Neural-network predictions for materials that may not exist:

Q: What does ML-r2SCAN+rVV10 give for tetragonal gold indium selenide AuInSe2 (space group I-42m, #121)?
A: The hole mass is 0.8 m_e.

Task: estimate the ML-r2SCAN meta-GGA result for BaAs2O6 (space group P-31m).
Answer: hole mass 4 m_e

Q: What does ML-r2SCAN+rVV10 give for Na2TlSn2Cl7 (space group Imm2)?
A: The hole mass is 0.3 m_e.

Task: estimate the ML-r2SCAN meta-GGA result for hexagonal LaP3O9·3H2O (space group P-6, #174).
Answer: hole mass 14 m_e

Task: estimate the ML-r2SCAN+rVV10 result for triclinic PdC8O2Br2H10I2 (space group P-1, #2).
Answer: hole mass 5 m_e

Task: estimate the ML-r2SCAN meta-GGA result for monoclinic GaAl31As6P26 (space group Cm, #8).
Answer: hole mass 0.7 m_e

Q: What does ML-r2SCAN meta-GGA give for AgHgRhF6 (space group P-31c)?
A: The hole mass is 7 m_e.

Task: estimate the ML-r2SCAN meta-GGA result for orthorhombic lithium scandium chloride Li5ScCl8 (space group Cmmm, #65).
Answer: hole mass 2.3 m_e

Q: What does ML-r2SCAN meta-GGA give for HfTi2O6 (space group I4/mcm)?
A: The hole mass is 1.7 m_e.

Q: What does ML-r2SCAN meta-GGA give for monoclinic Al5LiGeH2O11 (space group P2_1/c, #14)?
A: The hole mass is 5 m_e.

Q: What does ML-r2SCAN+U give for monoclinic MoCr3GdSr3O13 (space group P2_1/c, #14)?
A: The hole mass is 4 m_e.

Q: What does ML-r2SCAN+rVV10 give for triclinic AlBa3PH5NO7 (space group P-1, #2)?
A: The hole mass is 10 m_e.